Please note that all values here are machine-learned estimates of the indicated method's results, not actual calculations or measurements. Some random noise has been added.

Here the trapping energy (energy released when the neutral cluster binds one more neutral interstitial) for a monovacancy with two Ga substituted in its first shell in diamond cubic Si (Fd-3m) with one Li atom in an interstitial position attached is given by surrogate HSE06 as about 1.08 eV.
Checked the surrogate HSE06 binding energy of the complex for neutral pair from neutral constituents (positive = bound) for a Zrᵢ-Nb_Si pair in diamond cubic Si and got 1.7 eV.
Here the binding energy of the complex (isolated defects minus complex) for neutral pair from neutral constituents for a Mn interstitial defect next to a Sc dopant on a Si site in zinc-blende Si0.5Ge0.5 (chemically ordered alloy) is given by surrogate HSE06 as 1.7 eV.
The entry for the Sn(Ge)-Ga(Ge) complex in diamond-cubic germanium (Fd-3m) records the surrogate HSE06 association energy for neutral defects (positive if bound) as about 0.45 eV.
